Estimates for ideal, clean interfaces

ML-predicted r2SCAN+rVV10 run on NbIr(100) (P4/mmm) on Ni2Ge(100) (Pnma) finished: work of separation = 4.5 J m⁻²
ML-predicted r2SCAN+rVV10 run on SnF4(001) (I4/mmm) on Ge(110) (Fd-3m) finished: work of separation = 0.8 J m⁻²
ML-predicted r2SCAN+rVV10 run on Cr3C2(001) (Pnma) on NbP(103) (I41md) finished: work of separation = 3.8 J m⁻²
ML-predicted r2SCAN+rVV10 run on Pt(111)/BeO(10−10) (remark: this method failed a lab check: a work of adhesion's change between two substrates) finished: work of separation = 0.8 J m⁻²
ML-predicted r2SCAN+rVV10 run on KF(100) (Fm-3m) on DyCl3(001) (Cmcm) finished: work of separation = 0.1 J m⁻²
ML-predicted r2SCAN+rVV10 run on PdCoO2(01-15) (R-3m) on NbB(010) (Cmcm) finished: work of separation = 4.3 J m⁻²
ML-predicted r2SCAN+rVV10 run on AcH2(111) (Fm-3m) on LiI(100) (Fm-3m) (remark: this method failed a lab check: work of separation) finished: work of separation = 0.5 J m⁻²
ML-predicted r2SCAN+rVV10 run on Rb2Te(111) (Fm-3m) on CuAlTe2(103) (I-42d) finished: work of separation = 0.4 J m⁻²
ML-predicted r2SCAN+rVV10 run on La(111)/β-silicon nitride-type Si3N4(0001) (remark: this method failed its lab check) finished: work of separation = 2.8 J m⁻²
ML-predicted r2SCAN+rVV10 run on Pd3Sn(100) (Pm-3m) on Cu6Sn5(110) (C2/c) finished: work of separation = 3.2 J m⁻²
ML-predicted r2SCAN+rVV10 run on P213 RuSi(110) on P213 ZrOS(110) finished: work of separation = 1.4 J m⁻²
ML-predicted r2SCAN+rVV10 run on LuIr2(110) (Fd-3m) on W(110) (Im-3m) finished: work of separation = 5.1 J m⁻²
ML-predicted r2SCAN+rVV10 run on HfS2(0001) (P-3m1) on MgSe2(110) (Pa-3) finished: work of separation = 0.2 J m⁻²
ML-predicted r2SCAN+rVV10 run on Cr(110) (Im-3m) on TiS3(001) (P21/m) (remark: this method failed a lab check: work of separation) finished: work of separation = 3.5 J m⁻²
ML-predicted r2SCAN+rVV10 run on Pd7Se4(110) (P21212) on YGa2(10-11) (P6/mmm) finished: work of separation = 2.5 J m⁻²
ML-predicted r2SCAN+rVV10 run on YSi(010) (Cmcm) on Ti5Si3(10-10) (P63/mcm) finished: work of separation = 2.7 J m⁻²